ML-DFT-r2SCAN predicts that the orthorhombic Mg₅Al₂In₃Pd₁₀ (023) surface [Cmcm, #63] has a surface energy of 1.2 J/m2. ML-r²SCAN+rVV10 predicts that the monoclinic BiTa₃Te₅ (201̄) surface [Cm, #8] has a surface energy of 0.3 J/m2. ML-DFT-r2SCAN predicts that the monoclinic Y₂RhSnSi (111) surface [C2/m, #12] has a surface energy of 1.2 J/m2. ML-r²SCAN+rVV10 gives the tetragonal Ga₂SiTe₅ (101) surface [P4₂/m, #84] a surface energy of 0.3 J/m2. ML-DFT-r2SCAN gives the orthorhombic FeGaGe₂ (131) surface [Cmmm, #65] a surface energy of 0.9 J/m2. ML-DFT-r2SCAN predicts that the orthorhombic Sm₇Ta₃Si₁₅Ag₁₅ (100) surface [Pmm2, #25] has a surface energy of 1.2 J/m2. ML-DFT-r2SCAN gives the tetragonal BeAl₂GeAs₄ (110) surface [I4̄2m, #121] a surface energy of 0.9 J/m2. ML-DFT-r2SCAN gives the monoclinic Ti₃AsTe₃ (001) surface [P2₁/m, #11] a surface energy of 0.3 J/m2. ML-DFT-r2SCAN predicts that the (0001) surface of Th3HfO8 [R-3m] has a surface energy of 0.9 J/m2. ML-DFT-r2SCAN gives the (0001) surface of Ca6Y3Ga7Rh6 [R-3] a surface energy of 0.9 J/m2. ML-DFT-r2SCAN predicts that the triclinic In₃Sn₃Ge₂Au₄ (100) surface [P1, #1] has a surface energy of 0.6 J/m2. ML-DFT-r2SCAN gives the (151) surface of ZrSi4 [Cmcm] a surface energy of 1.2 J/m2. ML-r²SCAN+rVV10 gives the orthorhombic NbIBr₃ (110) surface [Immm, #71] a surface energy of 0.2 J/m2. ML-DFT-r2SCAN gives the (001) surface of Na10Ga10Se3S10O2 [C2/m] a surface energy of 0.4 J/m2. ML-DFT-r2SCAN gives the tetragonal Ga₂SnS (001) surface [I4̄2d, #122] a surface energy of 0.6 J/m2. ML-DFT-r2SCAN predicts that the cubic Mg₂AgTi (331) surface [Fm3̄m, #225] has a surface energy of 1.1 J/m2.